Learned estimates of DFT results for materials that may not exist

## TeO (P4/nmm)
ML-r²SCAN+rVV10 results
average linear thermal expansivity at room temperature: 18.1 ×10⁻⁶ K⁻¹

## amorphous Ge39S15Se46
ML-r²SCAN+D3 results
remark: a learned potential made the glass
predicted electronic gap not counting tail states: 1.72 eV

## CdGa4Sb4S (R3m), (11-20) surface
ML-r²SCAN+rVV10 results
valence band maximum below the vacuum level: 4.92 eV

## Al2Zr3C2 (P-3m1), (10-11) facet
ML-PBEsol results
surface energy per unit area: 1.75 J m-2

## β-AlGa0.75In0.25O3/β-Ga1.5In0.5O3 heterojunction (substrate: β-In0.25Ga1.75O3(010))
an ML model of a dielectric-dependent hybrid with spin–orbit coupling results
remark: this method failed a lab check
conduction band offset Ec(β-In0.5Ga1.5O3) − Ec(β-AlIn0.25Ga0.75O3): -1.02 eV

## BaYIn3Ag2Br10 (P21/c)
ML-r²SCAN+rVV10 results
formation energy per atom: -1.28 eV per atom

## amorphous Be0.7Ta0.3O1.45/GaN insulator-semiconductor interface
ML-r²SCAN with hybrid band edges results
remark: a learned potential made the glass; this method failed a lab check
conduction-edge offset (barrier for electrons): 1.92 eV

## NbTa2O7F (P4/mnc)
ML-r2SCAN results
average electron effective mass: 0.62 m_0

## Cmc21 Ge2ON2(100)/I-42d CuInS2(103)
ML-r²SCAN+rVV10 results
remark: this method failed a lab check
ideal work of separation (W_sep): 2.26 J m-2

## CsGePS5 (P-1)
ML-HSE06 results
high-frequency relative permittivity: 3.82

## Zr3Sr2Ba4Se12 (Pbca)
ML-r²SCAN+rVV10 results
predicted band-gap energy: 1.20 eV

## Ga3GeO5N (Cmc21), (110) surface
ML-r2SCAN results
valence band maximum below the vacuum level: 7.07 eV